Within ML-DFT (r2SCAN), Sr₄Cu₃Ag in Pmm2 is found to have a r.m.s. Fermi speed of 5.56 ×10⁵ m/s.
Within ML-DFT (r2SCAN), Ba₂NiPd₃Ti₄ in Amm2 is found to have a r.m.s. Fermi speed of 2.25 ×10⁵ m/s.
Within ML-DFT (r2SCAN), Sc2Pt4SrAl3 in P-4m2 is found to have a r.m.s. Fermi speed of 3.96 ×10⁵ m/s.
Within ML-DFT (r2SCAN), Au₇InAs₂Te₂ in I4/mmm is found to have a r.m.s. Fermi speed of 7.72 ×10⁵ m/s.
Ti₃Zn₅ in Cmcm was studied in ML-DFT (r2SCAN), where its r.m.s. Fermi speed equals 2.78 ×10⁵ m/s.
Within ML-DFT (r2SCAN), Sc₄Nb₂Al₃C₃ in C2/c is found to have a r.m.s. Fermi speed of 3.08 ×10⁵ m/s.
YSbGe₃ in I4mm was studied in ML-DFT (r2SCAN), where its r.m.s. Fermi speed equals 7.57 ×10⁵ m/s.
Ca₃In₅ in Cmmm was studied in ML-DFT (r2SCAN), where its r.m.s. Fermi speed equals 7.14 ×10⁵ m/s.
Within ML-DFT (r2SCAN), YCa₂SnN in P4/mmm is found to have a r.m.s. Fermi speed of 3.74 ×10⁵ m/s.
Ca₂Au₆Ga in P-3m1 was studied in ML-DFT (r2SCAN), where its r.m.s. Fermi speed equals 8.1 ×10⁵ m/s.
Pd₅In₂Sb in I4/mmm was studied in ML-DFT (r2SCAN), where its r.m.s. Fermi speed equals 7.11 ×10⁵ m/s.
ZrSc₃Te₂ in I4/mmm was studied in ML-r2SCAN+rVV10, where its r.m.s. Fermi speed equals 3.41 ×10⁵ m/s.
Mg5AgY4 in Pmm2 was studied in ML-DFT (r2SCAN), where its r.m.s. Fermi speed equals 3.15 ×10⁵ m/s.
Within ML-DFT (r2SCAN), Y6Sc6Ta14B4N3 in P3m1 is found to have a r.m.s. Fermi speed of 2.11 ×10⁵ m/s.
Within ML-DFT (r2SCAN), ScCo₂NiB in P4/mmm is found to have a r.m.s. Fermi speed of 2.63 ×10⁵ m/s.
Pd₈Sn₂O in C2/m was studied in ML-DFT (r2SCAN), where its r.m.s. Fermi speed equals 5.25 ×10⁵ m/s.